Calculated results with some random noise added

Si, As–vacancy pair
functional: approximate HSE06
transition level below conduction band (0/-1): 0.62 eV

monoclinic ZrO₂ (P2₁/c, No. 14), Sr dopant on a Zr site paired with a Ca dopant on a Zr site
functional: approximate HSE06
remark: the host may rearrange around Ca_Zr–Sr_Zr(-2)
transition level below conduction band (-2/-4): 3.18 eV

GaN, Mg dopant on a Ga site paired with an As dopant on a N site
functional: approximate HSE06
remark: As_N–Mg_Ga(+3) has rearranged away from the named sites; As_N–Mg_Ga can rearrange into a lower defect
transition level below conduction band (+3/0): 2.38 eV

α-quartz SiO₂ (P3₂21, No. 154), C dopant on an O site paired with a C dopant on an O site
functional: approximate HSE06
remark: C_O–C_O(-2) has rearranged away from the named sites; C_O–C_O(-4) may not be converged
transition level below conduction band (-2/-4): 0.48 eV

α-Al₂O₃ (R3̄c, No. 167), oxygen divacancy
functional: approximate HSE06
transition level below conduction band (+2/+1): 4.32 eV

cubic Y2O3 (Ia-3), Zr on Y's site next to a vacancy of Y
functional: approximate HSE06
remark: the host may rearrange around Zr_Y–v_Y(+1)
transition level below conduction band (+1/-2): 3.95 eV

InGaZnO₄ (P2/m, No. 10), H interstitial paired with an O vacancy defect, chemically ordered alloy
functional: approximate HSE06
remark: v_O–H_i(+3) may not be converged
transition level below conduction band (+3/+1): 1.35 eV

4H-SiC (P6₃mc, No. 186), C self-interstitial
functional: approximate HSE06
transition level below conduction band (+2/+1): 1.85 eV